Within ML-r2SCAN with hybrid band edges, Al0.9Sc0.1O1.5 deposited on Ge (remark: a learned potential made the glass; this method failed a lab check) is found to have a conduction-edge offset (Al0.9Sc0.1O1.5 minus Ge) of 2.88 eV.

a (111)-oriented CuIr8Pb10O32 surface (P2/m) was studied in ML-r²SCAN, where its vacuum work function equals 5.53 eV.

Within ML-RPBE, a (331)-oriented PtGaSi surface (F-43m) is found to have a vacuum work function of 4.56 eV.

Within ML-r2SCAN+rVV10 with HSE06 band edges, S on Zn's site in Zn2TeS (P3m1) (remark: further charges may be stable) is found to have an E(+/0) - E_VBM of 0.04 eV.

MnAu7 (I4/mmm) was studied in ML-r²SCAN, where its G equals 24.0 GPa.

Within ML-GW (G0W0 from HSE06), ordered Sc7Al3.5In0.5GaP12 (P-1) is found to have a predicted band gap of 1.23 eV.

CoHgCaAlTe4 (Pc) was studied in ML-r²SCAN, where its incompressibility equals 32.3 GPa.

Within ML-r²SCAN, NbAu3Zn2 (P4/mmm) is found to have an E_form of -0.22 eV atom⁻¹.

Within ML-r2SCAN+rVV10 with HSE06 band edges, Os(0001) bonded to β-YF3-structured YF3(001) is found to have a φBn of 4.53 eV.

Al0.875Ga0.125As0.25P0.6875Sb0.0625/ZnxMg1−xS (x = 0.625), coherently strained to (110)-oriented CdS0.4375Se0.5625 was studied in ML-HSE06 with spin–orbit coupling (remark: this method failed a lab check), where its VBO (Al0.875Ga0.125As0.25P0.6875Sb0.0625 − Zn0.625Mg0.375S) equals 1.23 eV.

Within ML-r2SCAN with HSE06 band edges, a silicon-site vacancy in CuInSiS4 (I-4) (growth conditions giving the lowest defect formation energy) (remark: further charges may be stable) is found to have a formation energy for EF in the middle of the band gap of 2.07 eV.

Hf4GaAuC2 (P-6m2) was studied in ML-GGA-PBEsol, where its E_form equals -0.78 eV atom⁻¹.

Within ML-r2SCAN+rVV10 with HSE06 band edges, cubic HfO2(111)/monoclinic HfO2(10-1) is found to have a VBO (film − the substrate) of 0.01 eV.

Within ML-HSE06 with spin–orbit coupling, Ge/Al0.5Ga0.5As0.75Sb0.25, coherently strained to (110)-oriented Al0.625Ga0.375P (remark: this method failed a lab check) is found to have a CBO (Al0.5Ga0.5As0.75Sb0.25 − Ge) of -0.11 eV.

Within ML-r2SCAN+rVV10, amorphous indium-arsenic-tellurium-selenium (31 at.% In, 21 at.% As, 13 at.% Te and 35 at.% Se) (remark: a learned potential made the glass) is found to have a gravimetric density of 5.48 g/cc.

a (001)-oriented BaGe2Sb2 surface (I4/mmm) was studied in ML-RPBE, where its N adsorption energy (RPBE) equals 0.91 eV.